Estimates from a network trained on simulations for known or invented materials (not calculations)

InTaS4 in I-4 by ML-r2SCAN+rVV10, without spin-orbit coupling, over all directions → electron effective mass m* 1.02 m_0
In0.375Al0.625As0.625P0.375–In0.375Al0.625As0.25P0.75 heterointerface, pseudomorphic on GaP(001) by ML-HSE06 + SOC (remark: this method failed a lab check) → conduction band step from In0.375Al0.625As0.625P0.375 to In0.375Al0.625As0.25P0.75 -0.01 eV
ordered Mg0.5Cd0.5SrO2 in Pmc2_1 by ML-r²SCAN → modulus of rigidity 41.8 GPa
crystalline W3Hf on amorphous HfO2 by ML-r²SCAN (remark: a learned potential made the glass) → work of adhesion W_ad for rigid separation 3.59 J/m2
Zr–In–Si glass (32 at.% Zr, 6 at.% In and 62 at.% Si) by ML-r2SCAN+rVV10 (remark: a learned potential made the glass) → density ρ 5.19 g/cc
MgCuSeO in P2_1, for T = 300 K by ML-r²SCAN → lattice thermal conductivity without isotope scattering 4.3 W/(m K)
GaLaSe3 in P21/m by ML-HSE → estimated band gap 1.39 eV
amorphous SiO2–HfO2 dielectric stack incorporating a layer of Cs–Pm–O with cation fractions of 50% Cs and 50% Pm by ML-r²SCAN (remark: a learned potential made the glass; this method failed a lab check; the HfO2 is largely crystalline) → V_t shift -1.252 V